ML-DFT (r2SCAN) gives ScTcC2 (Fd-3m, #227) a mass per unit volume of 6.41 g/cm³. ML-r²SCAN+rVV10 gives CaSiP2 (I-42d, #122) a mass per unit volume of 2.53 g/cm³. ML-r²SCAN+U gives Au3Cu5O4 (C2/m, #12) a mass per unit volume of 9.5 g/cm³. ML-r²SCAN+rVV10 predicts that TaRhAl (P63/mmc) has a mass per unit volume of 11.5 g/cm³. ML-r²SCAN+rVV10 predicts that Cs2Ca3Cl8 (C2/m, #12) has a mass per unit volume of 2.43 g/cm³. ML-r²SCAN+U predicts that CuCo3Ni8O16 (P-4m2, #115) has a mass per unit volume of 5.98 g/cm³. ML-DFT (r2SCAN) predicts that Mg2GaTaN4 (Pmn2_1, #31) has a mass per unit volume of 5.91 g/cm³. ML-DFT (r2SCAN) gives ZrCu23Al8 (Fm-3m, #225) a mass per unit volume of 7.40 g/cm³. ML-DFT (r2SCAN) gives RbBaSbO4 (Pnma, #62) a mass per unit volume of 5.05 g/cm³. ML-DFT (r2SCAN) gives Ba2P4GaPd3 (P-4m2) a mass per unit volume of 6.47 g/cm³. ML-r²SCAN+rVV10 predicts that MgBeTe2 (Pm) has a mass per unit volume of 4.30 g/cm³. ML-HSE06+D3 predicts that Sc3BeH3I8 (P6_3/mmc, #194) has a mass per unit volume of 4.79 g/cm³. ML-DFT (r2SCAN) gives Zr4TiSnC4 (P6_3mc, #186) a mass per unit volume of 6.64 g/cm³. ML-DFT (r2SCAN) predicts that Pa2Ag2As3 (P6_3/mmc, #194) has a mass per unit volume of 9.6 g/cm³. ML-DFT (r2SCAN) gives Sr2Hf3O8 (P63mc) a mass per unit volume of 6.95 g/cm³. ML-DFT (r2SCAN) gives CsRbTiS3O11 (P21) a mass per unit volume of 3.16 g/cm³.